crystal	symmetry	theory	bulk elastic modulus [GPa]
cesium tetrafluoroborate	#62	ML-DFT (r2SCAN)	16.6
Sr<sub>4</sub>ScGaAl<sub>2</sub>O<sub>10</sub>	#14	ML-DFT (PBEsol)	110
Hf-Al compound Hf<sub>5</sub>Al<sub>2</sub>	#63	ML-DFT (r2SCAN)	114
Ni<sub>2</sub>Se(SeH)<sub>2</sub>	#4	ML-r²SCAN+U+rVV10	49.9